Read every value below as a machine-learned estimate of what the stated method would give, not as a calculation or measurement. Some random noise has been added.

The ML-HSE06 result for the total neutral-cluster binding energy of a cluster of one Si and two Sb substituted next to a vacancy in Ge is about 3.4 eV.
For reference, the ML-HSE06 defect-pair binding energy (all species neutral, positive for attraction) for the nearest-neighbour pair of a vacancy left by a missing Si atom and the Ta_Si substitutional defect in SiGe (F-43m) is about 2.67 eV.
Checked the ML-HSE06 neutral-pair binding energy (positive when the pair is more stable than its separate neutral parts) for Ca on a host lattice site and interstitial Na on neighbouring sites in Ge and got 1.6 eV.
For the Sc interstitial bound to the dopant-decorated vacancy NV in silicon, the ML-HSE06 interstitial binding energy (relative to the existing neutral cluster and a distant neutral interstitial, positive if bound) is about 4.3 eV.
The entry for a vacancy with one In and two C on neighbouring lattice sites in silicon records the ML-HSE06 total binding energy (fully separated minus clustered, neutral charge states throughout) as 2.6 eV.
The binding energy of the added interstitial for C at an interstitial site added to the vacancy-dopant cluster TeV in Ge (remark: all defects neutral), according to ML-HSE06, is 3.5 eV.
Going by ML-HSE06, the pair binding energy (neutral charge states, negative if unbound) for C on the Ge sublattice immediately neighbouring one W atom in place of a host Ge atom in SiGe should be 0.7 eV.
The total binding energy (fully separated minus clustered, neutral charge states throughout) obtained with ML-HSE06 for a monovacancy with three Sb and one P substituted in its first shell in germanium is 5.8 eV.
With the ML-HSE06 functional, the total cluster binding energy for a vacancy whose nearest neighbours include three As and one Sn in Si (remark: all defects neutral) works out to 6.07 eV.
In the ML-HSE06 description of one B atom in an interstitial position attached to a vacancy whose nearest neighbours include four C in Ge (Fd-3m), the interstitial trapping energy (energy before capture minus energy after, neutral charge states throughout) is about 3.8 eV.
Question: For Si (Fd-3m) containing the Ca-on-Si substitution and Sc substituting for Si as nearest neighbours, what is the association energy (energy released on pairing, with all species neutral) in ML-HSE06? Answer: 2.5 eV.
ML-HSE06 predicts the interstitial-to-cluster binding energy for the complex formed when an extra N atom between lattice sites joins a vacancy with two Be on neighbouring lattice sites in germanium (remark: all defects neutral) to be 4.43 eV.
Checked the ML-HSE06 total binding energy (energy released on assembling the neutral cluster from isolated neutral defects) for a complex of one vacancy and three Te and one Al on adjoining lattice sites in Si and got 9.68 eV.
